Approximate values from a learned model for materials that may not exist:

- RhPtSb$_{2}$ (Pmma): ML-DFT (r2SCAN) formation energy -0.45 eV/atom
- La$_{3}$UO$_{6}$F$_{3}$ (P6$_{3}$/m): ML-DFT (r2SCAN) (remark: without LO-TO splitting) highest phonon wavenumber at q = 0 (without LO–TO splitting) 699 cm^-1
- GaP/Mg$_{0.9375}$Zn$_{0.0625}$S interface on Al$_{0.5}$Ga$_{0.5}$P(001): ML-HSE06 with spin–orbit coupling (remark: this method failed a lab check) barrier height for electrons going from the first layer to the second layer 0.13 eV
- amorphous Dy0.6Al0.4O1.5 on 4H-SiC: ML-r2SCAN with hybrid band edges (remark: a learned potential made the glass; this method failed a lab check; 4f levels left out) conduction band offset (CBO, barrier for electrons) 0.51 eV
- a-S$_{0.67}$Sb$_{0.17}$Si$_{0.11}$As$_{0.05}$: ML-hybrid DFT (HSE06) (remark: a learned potential made the glass) predicted energy gap excluding band tails 2.70 eV
- a-Y$_{0.43}$Al$_{0.3}$Hf$_{0.27}$O$_{x}$: ML-DFT (r2SCAN) (remark: a learned potential made the glass) ε(0) 16.2
- a-Al$_{0.66}$Sr$_{0.34}$O$_{x}$: ML-r2SCAN with HSE06's shift (remark: a learned potential made the glass; this method failed a lab check) predicted Tauc band gap 5.20 eV
- ScMn$_{3}$Si (P2$_{1}$/m): ML-r2SCAN, quasi-harmonic to first order r²SCAN orientation-averaged coefficient of linear thermal expansion at room temperature 13.2 ppm/K
- c-BN(001) with a Pt$_{2}$Ga$_{3}$ overlayer: ML-r2SCAN with HSE06 band edges (remark: this method failed a lab check) n-type Schottky barrier height 3.25 eV
- Sr$_{3}$AlWN$_{5}$ (C2/c): ML-r2SCAN+rVV10 and HSE06 high-frequency dielectric constant 4.77
- In$_{2}$AsP(110) with a WSi$_{2}$ overlayer: ML-DFT (r2SCAN) interfacial energy σ 1.87 J/m²
- amorphous Ge38Sb19Te43: ML-r2SCAN+rVV10 (remark: a learned potential made the glass) formation energy 0.08 eV/atom